# Values estimated by a neural network for real and hypothetical materials

We ran ML-HSE06 on tetragonal LaAgCu₂F₈ (space group No. 82) and found that its predicted bandgap energy is 3.41 eV.

We ran ML-GW (G0W0@r²SCAN) on Ba3Ca2Ge6Pd6S20 (space group P21/m) and found that its predicted bandgap energy is 1.93 eV.

We ran ML-HSE06 on rhombohedral Mg₈Al₁₅OsO₃₂ (space group No. 166) and found that its predicted bandgap energy is 2.26 eV.

When Ba6Al10GeO23 (space group Cmmm) is calculated with ML-G0W0 with spin-orbit coupling, the predicted bandgap energy is 6.56 eV.

We ran ML-HSE06 on tetragonal BaLa₅CuPdO₁₀ (space group No. 127) and found that its predicted bandgap energy is 3.25 eV.

We ran ML-HSE06 on cubic AlGaTe₃PRh (space group No. 198) and found that its predicted bandgap energy is 1.10 eV.

When Cs7NaSi8 (space group Pa-3) is calculated with ML-HSE06, the predicted bandgap energy is 2.23 eV.

When rhombohedral LaHfGa (space group No. 166) is calculated with ML-HSE06, the predicted bandgap energy is 0.00 eV.